Compound, Space group, System, Theory, Enthalpy of solution from the pure element [eV]
ω-Hf, -, dilute limit of Pd doping, ML-DFT-r2SCAN, -0.34
Mn, "Im-3m, No. 229", dilute limit of Mg doping, ML-DFT-r2SCAN, 0.43
Au, Fm-3m, dilute Si solute, ML-DFT-r2SCAN, 0.98
V, Fm-3m, dilute W solute, ML-DFT-r2SCAN, -0.15